Values estimated by a neural network for possibly hypothetical materials.

When the (100) surface of Pa4ZnCuO12 (Pmma) (from the bulk band edges) is calculated with ML-r2SCAN meta-GGA, the ionisation energy is 6.15 eV.
When the (010) facet of BP3N6 (P1) (from the bulk band edges) is calculated with ML-r2SCAN meta-GGA, the ionisation energy is 7.37 eV.
When the (001) facet of TmBiTe3 (P2_1/m) (from the bulk band edges) is calculated with ML-HSE06 hybrid DFT (remark: 4f levels left out), the ionisation energy is 5.62 eV.
When the (02-1) facet of Sr7Hf(AlO3)6 (P1) (from the bulk band edges) is calculated with ML-r2SCAN meta-GGA, the ionisation energy is 5.73 eV.
When the (100) facet of strontium tellurate (Pnma) (from the bulk band edges) is calculated with ML-HSE06 hybrid DFT, the ionisation energy is 6.59 eV.
When the (010) facet of PoO(VO4) (Pna2_1) (from the bulk band edges) is calculated with ML-r²SCAN+U, the ionisation energy is 7.82 eV.
We ran ML-r²SCAN+rVV10 on the (-132) facet of CsAs2Te4 (P1) (from the bulk band edges) and found that its ionisation energy is 4.70 eV.
We ran ML-HSE06 hybrid DFT on the (10-11) facet of MgCuO2 (R-3m) (from the bulk band edges) and found that its ionisation energy is 5.23 eV.
When the (0001) facet of HgAl2Se2 (R-3m) (from the bulk band edges) is calculated with ML-r²SCAN+rVV10, the ionisation energy is 5.67 eV.
We ran ML-r2SCAN meta-GGA on the (100) facet of ScIn(PO4)2 (I-4m2) (from the bulk band edges) and found that its ionisation energy is 8.33 eV.
When the (110) facet of TiPdSn (F-43m) (from the bulk band edges) is calculated with ML-r2SCAN meta-GGA, the ionisation energy is 4.61 eV.
When the (01-12) facet of SnAs2S6 (R3) (from the bulk band edges) is calculated with ML-r2SCAN meta-GGA, the ionisation energy is 6.41 eV.